Surrogate-model predictions

Compound & Functional & Remark & Interfacial work of separation [J m⁻²] \\
\hline
face-centered cubic Pb(100)/orthorhombic TiP$_2$S$_6$(110) interface & ML-r²SCAN+rVV10 & this method failed a lab check: work of separation & 0.39 \\
orthorhombic LaFeO$_3$(100)/orthorhombic CaTiO$_3$(001) interface & ML-r²SCAN+rVV10 & - & 2.79 \\
tetragonal BaSrTi$_2$O$_6$(110) [perovskite (100)]/rhombohedral NaLuS$_2$(10-14) interface & ML-r²SCAN+rVV10 & - & 1.69 \\
Pu2C3-type Y$_2$C$_3$(100)/hexagonal NbAu$_2$(11-20) interface & ML-r²SCAN+rVV10 & - & 2.72 \\
tetragonal BaO$_2$(001)/orthorhombic SiSe$_2$(010) interface & ML-r²SCAN+rVV10 & - & 0.26 \\
hexagonal Zr$_5$Al$_3$C(10-10)/hexagonal NdGa$_2$(10-11) interface & ML-r²SCAN+rVV10 & - & 2.51 \\
Imm2 Cu2SnTe3(101) on P4/mmm PdHg(110) & ML-r²SCAN+rVV10 & - & 1.17 \\
Ru(0001) on MoB2(10−14) (rhombohedral MoB2 structure) & ML-r²SCAN+rVV10 & this method has passed no lab check, and failed one on pairs that react & 4.28 \\
tetragonal TiAl$_3$(101)/rhombohedral B(11-20) interface & ML-r²SCAN+rVV10 & this method failed a lab check: work of separation & 3.54 \\
trigonal GeO$_2$(10-11)/orthorhombic GeSe(100) interface & ML-r²SCAN+rVV10 & - & 1 \\
monoclinic Cu$_6$Sn$_5$(001)/tetragonal CuMnAs(100) interface & ML-r²SCAN+rVV10 & - & 1.95 \\
cubic Ir(100)/cubic BP(110) interface & ML-r²SCAN+rVV10 & this method failed a lab check: work of separation & 4.73 \\
TiSi$_2$(001) [Fddd]/cubic Fe(111) interface & ML-r²SCAN+rVV10 & - & 4.28 \\
bct In(101)/B1 LiF(100) interface & ML-r²SCAN+rVV10 & this method failed a lab check: work of separation & 0.26 \\
P-6m2 WN(0001) on F-43m InP(111)B & ML-r²SCAN+rVV10 & this method failed a lab check: work of separation & 3.78 \\
rhombohedral NaErS$_2$(0001)/cubic GaAs(111)A interface & ML-r²SCAN+rVV10 & - & 0.59 \\
CrB-type NiB(010)/cubic Cs$_2$PbCl$_6$(100) interface & ML-r²SCAN+rVV10 & this method failed a lab check: work of separation & 0.24 \\
monoclinic BiVO$_4$(010)/hexagonal WSe$_2$(0001) interface & ML-r²SCAN+rVV10 & - & 0.32 \\
trigonal Er$_2$O$_2$Se(01-11)/α-Bi$_2$Ti$_4$O$_{11}$(100) interface & ML-r²SCAN+rVV10 & - & 0.52 \\
Ccce AuSn4(001) on Im-3m W(111) & ML-r²SCAN+rVV10 & - & 3.15 \\
cubic ScPt(111)/orthorhombic Ba$_2$ZnAs$_2$(110) interface & ML-r²SCAN+rVV10 & this method failed a lab check: work of separation & 1.18 \\
rhombohedral RbTbSe$_2$(0001)/matlockite-type BaHCl(001) interface & ML-r²SCAN+rVV10 & - & 0.15 \\
cubic Sr$_3$SnO(100)/cubic SrTl(100) interface & ML-r²SCAN+rVV10 & - & 1.23 \\
P4/nmm WO3(001) on C2/c LiTa3O8(110) & ML-r²SCAN+rVV10 & - & 0.15 \\
cubic Mg$_3$NF$_3$(100)/cubic GeTe(100) interface & ML-r²SCAN+rVV10 & - & 0.83 \\
orthorhombic V$_3$B$_4$(110)/cubic MgAu(100) interface & ML-r²SCAN+rVV10 & - & 2.62 \\
cubic ZrRu(110)/rhombohedral KNdTe$_2$(0001) interface & ML-r²SCAN+rVV10 & this method failed a lab check: work of separation & 0.43 \\
rutile-type RuO$_2$(110)/TaN(11-20) [P-62m] interface & ML-r²SCAN+rVV10 & - & 1.41 \\
cubic Lu$_2$Ti$_2$O$_7$(110)/trigonal AgScSe$_2$(0001) interface & ML-r²SCAN+rVV10 & - & 0.88 \\
tetragonal TiGa$_3$(112)/cubic Rb$_2$S(110) interface & ML-r²SCAN+rVV10 & this method failed a lab check: work of separation & 0.78 \\
P-31m SrSb2O6(10-11) on R-3c GaF3(01-12) & ML-r²SCAN+rVV10 & - & 1.09 \\
Chevrel-phase Mo$_3$Te$_4$(11-20)/monoclinic CoGe(110) interface & ML-r²SCAN+rVV10 & - & 1.08 \\